Estimated by a model fitted to DFT

{"formula": "R-3m Ba2NF(01-12) on Cmcm CaSO4(100)", "xc": "ML-predicted r2SCAN+rVV10", "work of separation [J/m²]": 0.44}